Surrogate-model predictions (not first-principles results):

Calculations on the point defect Al$_{Hf}$ in monoclinic Mo$_{2}$HfO$_{8}$ (C2/c, no. 15) with ML-r2SCAN with HSE06 band edges (remark: further charges may be stable) yield a trap level E$_{t}$ − E$_{v}$ (0/1-) of 1.23 eV. Calculations on the point defect Br$_{Se}$ in triclinic LiGeSe$_{2}$ (P$\bar{1}$, no. 2) with ML-r2SCAN with HSE06 band edges (remark: further charges may be stable) yield a trap level E$_{t}$ − E$_{v}$ (0/1-) of 1.46 eV. With ML-r2SCAN+rVV10 with HSE06 band edges, we obtain for the point defect Se$_{W}$ in hexagonal ordered W$_{0.5}$Mo$_{0.5}$Se$_{2}$ (P$\bar{6}$m2, no. 187) (remark: further charges may be stable) a trap level E$_{t}$ − E$_{v}$ (0/1-) of 0.84 eV. Calculations on a Te self-interstitial (Te_i) in copper cadmium titanium telluride (Cu2CdTiTe4) (#111) with ML-r2SCAN+rVV10 with HSE06 band edges (remark: further charges may be stable) yield a trap level E$_{t}$ − E$_{v}$ (0/1-) of 1.22 eV. Calculations on the point defect N$_{O}$ in orthorhombic LaMg$_{2}$O$_{2}$N (Cmc2$_{1}$, no. 36) with ML-r2SCAN with HSE06 band edges (remark: further charges may be stable) yield a trap level E$_{t}$ − E$_{v}$ (0/1-) of 1.00 eV. Calculations on La on Ca's site in Ca2Sn (Pnma) with ML-HSE (remark: further charges may be stable) yield a trap level E$_{t}$ − E$_{v}$ (0/1-) of 0.53 eV. With ML-HSE, we obtain for the point defect V$_{As}$ in triclinic InAl$_{2}$SiTe$_{4}$As$_{5}$ (P$\bar{1}$, no. 2) (remark: further charges may be stable) a trap level E$_{t}$ − E$_{v}$ (0/1-) of 0.68 eV. With ML-r2SCAN+rVV10 with HSE06 band edges, we obtain for the point defect Ca$_{La}$ in rhombohedral LaSrSbTe (R3m, no. 160) (remark: further charges may be stable) a trap level E$_{t}$ − E$_{v}$ (0/1-) of 0.01 eV. With ML-r2SCAN with HSE06 band edges, we obtain for the point defect K$_{Ge}$ in tetragonal HgK$_{2}$GeSe$_{4}$ (I$\bar{4}$2m, no. 121) (remark: further charges may be stable) a trap level E$_{t}$ − E$_{v}$ (0/1-) of 0.91 eV. Calculations on the point defect S$_{F}$ in monoclinic AuNaF$_{4}$ (C2/c, no. 15) with ML-HSE (remark: further charges may be stable) yield a trap level E$_{t}$ − E$_{v}$ (0/1-) of 3.31 eV. With ML-HSE, we obtain for C on P's site in MnP2 (P21/c) (remark: further charges may be stable) a trap level E$_{t}$ − E$_{v}$ (0/1-) of 0.34 eV. With ML-HSE, we obtain for the point defect H$_{i}$ in triclinic WCu$_{2}$O$_{4}$ (P$\bar{1}$, no. 2) (remark: further charges may be stable) a trap level E$_{t}$ − E$_{v}$ (0/1-) of 1.98 eV. Calculations on Te on Be's site in MgBeTe2 (Pna21) with ML-HSE (remark: further charges may be stable) yield a trap level E$_{t}$ − E$_{v}$ (0/1-) of 1.77 eV. Calculations on the point defect C$_{O}$ in rhombohedral Mo$_{2}$Mg$_{4}$SeO$_{12}$ (R3m, no. 160) with ML-DD-RSH-CAM (remark: further charges may be stable) yield a trap level E$_{t}$ − E$_{v}$ (0/1-) of 4.24 eV. Calculations on the point defect V$_{S}$ in cubic TaAg$_{3}$S$_{4}$ (P$\bar{4}$3m, no. 215) with ML-DD-RSH-CAM (remark: further charges may be stable) yield a trap level E$_{t}$ − E$_{v}$ (0/1-) of 3.25 eV. Calculations on the point defect V$_{Mg}$ in monoclinic Sn$_{7}$Cu$_{14}$Mg$_{8}$TeSe$_{28}$ (Cc, no. 9) with ML-r2SCAN with HSE06 band edges (remark: further charges may be stable) yield a trap level E$_{t}$ − E$_{v}$ (0/1-) of 0.11 eV. Calculations on Ge on Cd's site in Cd2Si2AsP3 (C2) with ML-HSE (remark: further charges may be stable) yield a trap level E$_{t}$ − E$_{v}$ (0/1-) of 1.89 eV. With ML-r2SCAN+rVV10 with HSE06 band edges, we obtain for Si on P's site in Ba3P4 (Fdd2) (remark: further charges may be stable) a trap level E$_{t}$ − E$_{v}$ (0/1-) of 0.78 eV. Calculations on the point defect Nb$_{Sn}$ in rhombohedral Nb$_{4}$SnSr$_{6}$O$_{18}$ (R$\bar{3}$m, no. 166) with ML-HSE (remark: further charges may be stable) yield a trap level E$_{t}$ − E$_{v}$ (0/1-) of 4.08 eV. With ML-r2SCAN with HSE06 band edges, we obtain for the point defect C$_{O}$ in hexagonal BeO (P6$_{3}$mc, no. 186) (remark: further charges may be stable) a trap level E$_{t}$ − E$_{v}$ (0/1-) of 4.31 eV. With ML-r2SCAN with HSE06 band edges, we obtain for the point defect Co$_{O}$ in monoclinic AsSO$_{3}$F (P2$_{1}$/m, no. 11) (remark: further charges may be stable) a trap level E$_{t}$ − E$_{v}$ (0/1-) of 3.33 eV. With ML-r2SCAN with HSE06 band edges, we obtain for the point defect Sc$_{Sr}$ in tetragonal Au$_{2}$SrO$_{4}$ (I4$_{1}$/a, no. 88) (remark: further charges may be stable) a trap level E$_{t}$ − E$_{v}$ (0/1-) of 2.77 eV. With ML-HSE, we obtain for the point defect V$_{Ba}$ in monoclinic Ba$_{2}$GeO$_{4}$ (P2$_{1}$/c, no. 14) (remark: further charges may be stable) a trap level E$_{t}$ − E$_{v}$ (0/1-) of 0.97 eV. With ML-DD-RSH-CAM, we obtain for the point defect Y$_{Sr}$ in monoclinic Sr$_{2}$SiO$_{4}$ (P2$_{1}$/c, no. 14) (remark: further charges may be stable) a trap level E$_{t}$ − E$_{v}$ (0/1-) of 7.65 eV. Calculations on the point defect Si$_{B}$ in monoclinic Cs$_{3}$BAsP (Cc, no. 9) with ML-HSE (remark: further charges may be stable) yield a trap level E$_{t}$ − E$_{v}$ (0/1-) of 1.32 eV. With ML-HSE, we obtain for Ag on Cd's site in Ca2CdSb2 (Pnma) (remark: further charges may be stable) a trap level E$_{t}$ − E$_{v}$ (0/1-) of 0.00 eV. Calculations on the point defect N$_{i}$ in trigonal Sr$_{6}$N$_{3}$I$_{2}$Br (P$\bar{3}$m1, no. 164) with ML-DD-RSH-CAM (remark: further charges may be stable) yield a trap level E$_{t}$ − E$_{v}$ (0/1-) of 2.63 eV. Calculations on the point defect S$_{Cr}$ in monoclinic Cr$_{3}$BiS$_{6}$ (Cm, no. 8) with ML-HSE (remark: further charges may be stable) yield a trap level E$_{t}$ − E$_{v}$ (0/1-) of 0.92 eV. Calculations on the point defect Na$_{Ba}$ in monoclinic Ga$_{2}$BaSi$_{2}$O$_{8}$ (C2/c, no. 15) with ML-DD-RSH-CAM (remark: further charges may be stable) yield a trap level E$_{t}$ − E$_{v}$ (0/1-) of 2.57 eV. Calculations on the point defect Mg$_{Y}$ in orthorhombic WY$_{2}$O$_{6}$ (P2$_{1}$2$_{1}$2$_{1}$, no. 19) with ML-r2SCAN with HSE06 band edges (remark: further charges may be stable) yield a trap level E$_{t}$ − E$_{v}$ (0/1-) of 1.33 eV. Calculations on the point defect O$_{F}$ in triclinic Cu$_{2}$ZnCa$_{6}$F$_{24}$ (P$\bar{1}$, no. 2) with ML-r2SCAN with HSE06 band edges (remark: further charges may be stable) yield a trap level E$_{t}$ − E$_{v}$ (0/1-) of 2.37 eV. With ML-HSE, we obtain for the point defect N$_{S}$ in orthorhombic ordered Cd$_{0.5}$Zn$_{0.5}$S (Pmc2$_{1}$, no. 26) (remark: further charges may be stable) a trap level E$_{t}$ − E$_{v}$ (0/1-) of 0.60 eV.